Approximate values from a learned model (not first-principles results):

Compound, Symmetry, System, Functional, Remark, IP [eV]
HfSe2 (010), C2/m, from the bulk band edges, ML-HSE06, -, 5.93
Fr2TlYI6 (331), Fm-3m, from the bulk band edges, ML-r²SCAN+rVV10, -, 5.85
CaGe(PO4)2, I-42m, "(101) surface, from the bulk band edges", ML-r2SCAN, -, 7.52
LiGaS2 (110), P-4m2, from the bulk band edges, ML-r²SCAN+rVV10, -, 6.43
SrGe2O2N2 (110), Pbcn, from the bulk band edges, ML-HSE06, -, 6.73
Ba2Sc2Te5 (130), Cmcm, from the bulk band edges, ML-HSE06, -, 4.44
RbTmCdTe3 (010), Cmcm, from the bulk band edges, ML-HSE06, 4f levels left out, 3.24
ScAgW2O8, C2/m, "(11-3) surface, from the bulk band edges", ML-r2SCAN, -, 7.26
Mg3MnTe4 (110), P-43m, from the bulk band edges, ML-r2SCAN, -, 6.02
ZnAlAsS (11-20), R3m, from the bulk band edges, ML-r2SCAN, -, 5.61
MgO (110), F-43m, from the bulk band edges, ML-r2SCAN, -, 6.12
Y2BaO4 (100), P4122, from the bulk band edges, ML-r2SCAN, -, 4.32
MgTiO3 (0001), R3c, from the bulk band edges, ML-HSE06, -, 6.86
Zn2CdS3O12, C2/c, "(11-1) surface, from the bulk band edges", ML-r2SCAN, -, 8.41
NiMn(MoO4)2 (10-13), P-3m1, from the bulk band edges, ML-HSE06, -, 8.16
PdSb4O6 (110), Fd-3m, from the bulk band edges, ML-HSE06, -, 5.47
Sr2NbMoO6, C2/m, "(11-1) surface, from the bulk band edges", ML-HSE06, -, 3.07
SrSeO4 (101), Pnma, from the bulk band edges, ML-HSE06, -, 7.62
Cu2HgCrO6 (010), P-1, from the bulk band edges, ML-r²SCAN+rVV10, -, 6.59
CaTi2O4 (110), I41/a, from the bulk band edges, ML-r2SCAN, -, 3.02
LaVSb6S4O9 (100), I4/m, from the bulk band edges, ML-r2SCAN, -, 5.48
GaZr2TaO8 (10-1), P-1, from the bulk band edges, ML-HSE06, -, 7.90
Sr2MnMoO6, P21/c, "(010) surface, from the bulk band edges", ML-r²SCAN+U, -, 5.17
RbNb3O8 (110), Cmcm, from the bulk band edges, ML-HSE06, -, 7.38